Task: estimate the ML-r²SCAN+rVV10 with HSE06 band edges result for a Pd(100) contact to ML α-In2Se3 (tetrahedral In down) (remark: this method failed a lab check).
Answer: Ec − EF at the interface 0.42 eV

Q: What does ML-r²SCAN+rVV10 with HSE06 band edges give for an AuIn2(111) contact to ML BiOCl (remark: this method failed a lab check)?
A: The Ec − EF at the interface is -0.29 eV.

Q: What does ML-r²SCAN+rVV10 with HSE06 band edges give for monolayer PdSe2 on NiTe2 (remark: this method failed a lab check)?
A: The Ec − EF at the interface is 0.92 eV.

Task: estimate the ML-r²SCAN+rVV10 with HSE06 band edges result for monolayer phosphorene on Mo(110) (remark: this method failed a lab check).
Answer: Ec − EF at the interface 0.61 eV

Q: What does ML-r²SCAN+rVV10 with HSE06 band edges give for a Co(10-10) contact to ML WSSe (S side down) (remark: this method failed a lab check)?
A: The Ec − EF at the interface is 0.56 eV.

Q: What does ML-r²SCAN+rVV10 with HSE06 band edges give for a Zn(10-10) contact to ML InSe (remark: this method failed a lab check)?
A: The Ec − EF at the interface is 0.24 eV.

Q: What does ML-r²SCAN+rVV10 with HSE06 band edges give for a Tl(0001) contact to ML arsenene (remark: this method failed a lab check)?
A: The Ec − EF at the interface is 0.49 eV.

Q: What does ML-r²SCAN+rVV10 with HSE06 band edges give for a Ca2N contact to ML InSe (remark: this method failed a lab check)?
A: The Ec − EF at the interface is 0.37 eV.

Q: What does ML-r²SCAN+rVV10 with HSE06 band edges give for a ZrSiSe contact to ML HfS2 (remark: this method failed a lab check)?
A: The Ec − EF at the interface is 0.29 eV.

Task: estimate the ML-r²SCAN+rVV10 with HSE06 band edges result for an Au(111) contact to ML GeSe (remark: this method failed a lab check).
Answer: Ec − EF at the interface 1.18 eV

Q: What does ML-r²SCAN+rVV10 with HSE06 band edges give for a NiSi2(110) contact to ML HfS2 (remark: this method failed a lab check)?
A: The Ec − EF at the interface is 0.32 eV.

Q: What does ML-r²SCAN+rVV10 with HSE06 band edges give for a NbS2 contact to ML HfSe2 (remark: this method failed a lab check)?
A: The Ec − EF at the interface is 1.19 eV.

Q: What does ML-r²SCAN+rVV10 with HSE06 band edges give for a Cd(10-10) contact to ML Sb2Te3 (remark: this method failed a lab check)?
A: The Ec − EF at the interface is -0.24 eV.

Q: What does ML-r²SCAN+rVV10 with HSE06 band edges give for a PdBi2 contact to ML WSi2N4 (remark: this method failed a lab check)?
A: The Ec − EF at the interface is 0.69 eV.

Q: What does ML-r²SCAN+rVV10 with HSE06 band edges give for a Tl(0001) contact to ML HfSe2 (remark: this method failed a lab check)?
A: The Ec − EF at the interface is 0.18 eV.

Q: What does ML-r²SCAN+rVV10 with HSE06 band edges give for a NiSi2(110) contact to ML α-In2Se3 (octahedral In down) (remark: this method failed a lab check)?
A: The Ec − EF at the interface is -0.37 eV.